Machine-learning estimates, not calculations

## Zr(10-11) grown on ZnAl2O4(110)
estimated r²SCAN+rVV10 results
remark: this method failed a lab check: work of separation
work of separation (WoS): 2.59 J m⁻²

## Be(10-10) grown on tetragonal PbTiO3(100)
estimated r²SCAN+rVV10 results
remark: this method failed a lab check: work of separation
work of separation (WoS): 1.85 J m⁻²

## NbAs2(20-1) grown on TaNi3(100)
estimated r²SCAN+rVV10 results
work of separation (WoS): 3.52 J m⁻²

## Zr(0001)/polar orthorhombic hafnia-structured ZrO2(210) interface
estimated r²SCAN+rVV10 results
remark: this method failed a lab check: a work of adhesion's change between two substrates
interfacial cleavage energy: 2.17 J m⁻²

## Pd4Se(001) grown on SrTl(110)
estimated r²SCAN+rVV10 results
work of separation (WoS): 2.7 J m⁻²

## Sn2S3(101) grown on Si(110)
estimated r²SCAN+rVV10 results
work of separation (WoS): 0.92 J m⁻²

## Fm-3m Cu(110) on Fm-3m MgSe(100)
estimated r²SCAN+rVV10 results
remark: this method failed a lab check: work of separation
work of separation (WoS): 1.08 J m⁻²

## HoTe(100) grown on TiRe(100)
estimated r²SCAN+rVV10 results
work of separation (WoS): 2.87 J m⁻²

## hexagonal GaN(10-10) grown on CaZn2As2(10-11)
estimated r²SCAN+rVV10 results
work of separation (WoS): 1.11 J m⁻²

## Pm-3n W(100) on P-31m Ta2N(10-10)
estimated r²SCAN+rVV10 results
work of separation (WoS): 5.81 J m⁻²

## Fe(110) on NaTaO3(010) (orthorhombic perovskite structure)
estimated r²SCAN+rVV10 results
remark: this method failed a lab check: a work of adhesion's change between two substrates
interfacial cleavage energy: 0.72 J m⁻²

## Pt3Ge(101) grown on BiNbO4(010)
estimated r²SCAN+rVV10 results
remark: this method failed a lab check: work of separation
work of separation (WoS): 0.81 J m⁻²

## Cu2HgSiTe4(001) grown on Cu2CdGeTe4(001)
estimated r²SCAN+rVV10 results
work of separation (WoS): 0.6 J m⁻²

## CaAg(001) grown on MgPd(111)
estimated r²SCAN+rVV10 results
work of separation (WoS): 2.2 J m⁻²

## Tl(0001) on Ta-ended Ta2AlC(0001) (211 MAX structure)
estimated r²SCAN+rVV10 results
remark: this method has passed no lab check, and failed one on pairs that react
interfacial cleavage energy: 2.17 J m⁻²

## AlSb(100) grown on NaF(100)
estimated r²SCAN+rVV10 results
work of separation (WoS): 0.48 J m⁻²

## ThN(100) grown on Zr5Al3C(10-10)
estimated r²SCAN+rVV10 results
work of separation (WoS): 2.02 J m⁻²

## ZrGeO4(112) grown on RbSmS2(0001)
estimated r²SCAN+rVV10 results
work of separation (WoS): 0.39 J m⁻²

## P213 RhSi(110) on I4/mcm Ta2Si(211)
estimated r²SCAN+rVV10 results
work of separation (WoS): 3.55 J m⁻²

## CaAgAs(10-10) grown on BeO(11-20)
estimated r²SCAN+rVV10 results
work of separation (WoS): 0.61 J m⁻²

## GeSe(100) grown on NaLuS2(0001)
estimated r²SCAN+rVV10 results
work of separation (WoS): 0.35 J m⁻²

## I-42d MgGeP2(001) on R-3m NaTmS2(10-14)
estimated r²SCAN+rVV10 results
work of separation (WoS): 0.87 J m⁻²

## Rh(110) grown on ZnAl2Se4(100)
estimated r²SCAN+rVV10 results
remark: this method failed a lab check: work of separation
work of separation (WoS): 1.96 J m⁻²

## Tc(0001) grown on AgBr(100)
estimated r²SCAN+rVV10 results
remark: this method failed a lab check: work of separation
work of separation (WoS): 1.66 J m⁻²

## R-3m Ba2PCl(01-12) on R-3m RbSmS2(10-14)
estimated r²SCAN+rVV10 results
work of separation (WoS): 0.61 J m⁻²

## TiSe2(0001) grown on Ta(100)
estimated r²SCAN+rVV10 results
work of separation (WoS): 2.41 J m⁻²

## Fd-3m HfMo2(111) on Pm-3m HfIr3(111)
estimated r²SCAN+rVV10 results
work of separation (WoS): 5.87 J m⁻²

## Ru(0001) on BN(110) (zinc blende structure)
estimated r²SCAN+rVV10 results
remark: this method failed its lab check
interfacial cleavage energy: 2.07 J m⁻²

## TaIr3(111) grown on PtCoO2(01-12)
estimated r²SCAN+rVV10 results
work of separation (WoS): 3.04 J m⁻²

## Pm-3m Ni3Ge(100) on I4/mmm Sr3Ti2O7(001)
estimated r²SCAN+rVV10 results
remark: this method failed a lab check: work of separation
work of separation (WoS): 1.42 J m⁻²

## P63/m Nb3Se4(10-10) on I4/mmm Pt2Si(112)
estimated r²SCAN+rVV10 results
work of separation (WoS): 1.63 J m⁻²

## I4/mcm W5Si3(110) on P63/mmc Be(0001)
estimated r²SCAN+rVV10 results
work of separation (WoS): 3.99 J m⁻²